Estimated by a model fitted to DFT

When Pb(001) on MgF2(101) (rutile structure) is calculated with surrogate r2SCAN+rVV10 (remark: this method failed a lab check: a work of adhesion's change between two substrates), the work of separation is 0.3 J m-2.
We ran surrogate r2SCAN+rVV10 on TaRuSb(110) [F-43m] covered by ScNiSb(110) [F-43m] and found that its work of separation is 3.8 J m-2.
We ran surrogate r2SCAN+rVV10 on Cu3TaSe4(110) [P-43m] covered by LiBr(100) [Fm-3m] and found that its work of separation is 0.4 J m-2.
We ran surrogate r2SCAN+rVV10 on the Ce(001)–B-terminated ScB2(11−21) interface (remark: this method has passed no lab check, and failed one on pairs that react) and found that its work of separation is 3.7 J m-2.
When Si3Ge(112) [P-4m2] [diamond structure (110)] covered by LuMg(100) [Pm-3m] is calculated with surrogate r2SCAN+rVV10 (remark: this method failed a lab check: work of separation), the work of separation is 3 J m-2.
When LaZn(100) [Pm-3m] covered by Be(0001) [P6_3/mmc] is calculated with surrogate r2SCAN+rVV10, the work of separation is 2.6 J m-2.
When Cmcm CrB(010) on P21/c Co2Al9(001) is calculated with surrogate r2SCAN+rVV10, the work of separation is 4.8 J m-2.
When BaSe(100) [Fm-3m] covered by BiVO4(010) [C2/c] is calculated with surrogate r2SCAN+rVV10, the work of separation is 0.6 J m-2.
When Fm-3m Pb(100) on Fd-3m LaRu2(110) is calculated with surrogate r2SCAN+rVV10, the work of separation is 2.1 J m-2.
When SiS2(010) [Ibam] covered by HfH2(101) [I4/mmm] is calculated with surrogate r2SCAN+rVV10 (remark: this method failed a lab check: work of separation), the work of separation is 0.4 J m-2.
When Amm2 BaTiO3(100) on Pm-3m TlBr(110) is calculated with surrogate r2SCAN+rVV10, the work of separation is 0.6 J m-2.
We ran surrogate r2SCAN+rVV10 on P-421c Pd4Se(100) on Fd-3m Si(110) (remark: this method failed a lab check: work of separation) and found that its work of separation is 4 J m-2.
When Sr3P4(100) [Fdd2] covered by CdF2(110) [Fm-3m] is calculated with surrogate r2SCAN+rVV10, the work of separation is 1.4 J m-2.
When MoS2(0001) [P6_3/mmc] covered by Ta2N(0001) [P-31m] is calculated with surrogate r2SCAN+rVV10 (remark: this method failed a lab check: work of separation), the work of separation is 2.8 J m-2.
When SnF3(100) [Fm-3m] covered by Sc3InN(100) [Pm-3m] is calculated with surrogate r2SCAN+rVV10 (remark: this method failed a lab check: work of separation), the work of separation is 3.9 J m-2.
When P(010) [Cmce] covered by ZrN(100) [Fm-3m] is calculated with surrogate r2SCAN+rVV10 (remark: this method failed a lab check: work of separation), the work of separation is 1.1 J m-2.
When BaZnF4(010) [Cmc2_1] covered by Bi2Ir2O7(110) [Fd-3m] is calculated with surrogate r2SCAN+rVV10 (remark: this method failed a lab check: work of separation), the work of separation is 0.7 J m-2.
When TmTl(110) [Pm-3m] covered by YPd3(111) [Pm-3m] is calculated with surrogate r2SCAN+rVV10, the work of separation is 2.7 J m-2.
We ran surrogate r2SCAN+rVV10 on NdB6(111) [Pm-3m] covered by Ti3Al(0001) [P6_3/mmc] and found that its work of separation is 3.8 J m-2.
When WSe2(0001) [P6_3/mmc] covered by RbTmO2(0001) [R-3m] is calculated with surrogate r2SCAN+rVV10, the work of separation is 0.3 J m-2.
We ran surrogate r2SCAN+rVV10 on HfO2(10-1) [P2_1/c] covered by Th(100) [Fm-3m] (remark: this method failed a lab check: work of separation) and found that its work of separation is 1.6 J m-2.
We ran surrogate r2SCAN+rVV10 on Pnma Ni2Si(001) on Pn-3m Cu2O(111) (remark: this method failed a lab check: work of separation) and found that its work of separation is 2.3 J m-2.
When ZnIn2Se4(001) [I-4] covered by TiAlN2(001) [P4/mmm] [rock salt (100)] is calculated with surrogate r2SCAN+rVV10 (remark: this method failed a lab check: work of separation), the work of separation is 1.7 J m-2.
When P63/mmc Mo2GaC(10-10) on P42/mnm TiO2(110) is calculated with surrogate r2SCAN+rVV10 (remark: this method failed a lab check: work of separation), the work of separation is 1.2 J m-2.
When InP(110) [F-43m] covered by Nb3Al2C(110) [P4_132] is calculated with surrogate r2SCAN+rVV10 (remark: this method failed a lab check: work of separation), the work of separation is 2.3 J m-2.
We ran surrogate r2SCAN+rVV10 on Ce(111) on WSi2(001) (molybdenum disilicide structure) (remark: this method has passed no lab check, and failed one on pairs that react) and found that its work of separation is 3.3 J m-2.
We ran surrogate r2SCAN+rVV10 on FeSn(20-21) [P6/mmm] covered by WSi2(101) [I4/mmm] and found that its work of separation is 2.4 J m-2.
We ran surrogate r2SCAN+rVV10 on Pnma PdGe(011) on Cmcm NbB(111) and found that its work of separation is 3 J m-2.
We ran surrogate r2SCAN+rVV10 on NdSF(001) [P4/nmm] covered by GaP(100) [F-43m] and found that its work of separation is 1 J m-2.
When Ti4O5(101) [I4/m] covered by Ti5Te4(100) [I4/m] is calculated with surrogate r2SCAN+rVV10, the work of separation is 1.4 J m-2.
We ran surrogate r2SCAN+rVV10 on Cs2GeF6(111) [Fm-3m] covered by Co(0001) [P6_3/mmc] (remark: this method failed a lab check: work of separation) and found that its work of separation is 0.3 J m-2.
We ran surrogate r2SCAN+rVV10 on Mo3B2(110) [P4/mbm] covered by Cs(110) [Im-3m] and found that its work of separation is 1.2 J m-2.